Properties predicted by machine learning (not simulated directly)

When Al(100) on an Al2Ge2O7(11-1) substrate, coincidence cell 2 is calculated with ML-r2SCAN+rVV10 with HSE06 band edges (remark: this method failed a lab check), the n-type Schottky barrier is 0.72 eV.
When Mg15Mn3Cd4Te20S2 [P2221] is calculated with ML-HSE06, the high-frequency dielectric constant is 5.49.
We ran ML-r2SCAN+rVV10 on Si-Al-Zr-O-N glass (cation ratio Si:Al:Zr = 87:10:3, N/(N+O) = 0.74) (remark: a learned potential made the glass) and found that its mass density is 3.05 g cm⁻³.
When Pd–Si–N–H glass (11 at.% Pd, 10 at.% Si, 55 at.% N and 24 at.% H, density 1.950 g/cm³) is calculated with ML-r2SCAN (remark: a learned potential made the glass), the static dielectric constant is 9.0.
We ran ML-r2SCAN on Pd dissolved in Mo at 400 K and found that its intergranular segregation free energy is -1.21 eV.
When ZrV2Rh3 [P-3m1] is calculated with ML-r2SCAN, the predicted energy band gap is 0.00 eV.
We ran ML-r2SCAN on K3YZr3In6O18 [Pmc21] and found that its G is 63 GPa.
When the TaPt2/Si(110) interface is calculated with ML-r2SCAN, the interface energy is 0.14 J/m^2.
We ran ML-r2SCAN+rVV10 on Pd(001) on Ta2Si(112) (CuAl2 structure) (remark: this method failed a lab check) and found that its work of separation W_sep is 5.00 J/m^2.
We ran ML-r2SCAN on Ac3Hf3Mn5Ga5Ir2 [Pmm2] and found that its formation energy per atom is -0.49 eV atom⁻¹.
We ran ML-HSE06 on C7H12AgNO3S [C2] and found that its predicted energy band gap is 4.83 eV.
We ran ML-HSE06 on LuYAl2O6(110) [Pmc21] (from the bulk band edges) and found that its ionization potential is 7.74 eV.
We ran ML-r2SCAN+rVV10 on Sb4O4BrF3(010) [Pc] (from the bulk band edges) and found that its ionization potential is 6.74 eV.
When Zn(0001)/monolayer SnSe2 is calculated with ML-r2SCAN+rVV10, the Wad (unrelaxed) is 0.65 J/m^2.
When NbLaZnBiOx glass (Nb:La:Zn:Bi = 45:21:20:14) is calculated with ML-r2SCAN (remark: a learned potential made the glass), the static dielectric constant is 23.8.
When a substitutional fluorine impurity at the oxygen site in LaCuO2 [R-3m] is calculated with ML-r2SCAN with HSE06 band edges (remark: further charges may be stable), the (0/−1) thermodynamic transition level above the valence band edge is 2.82 eV.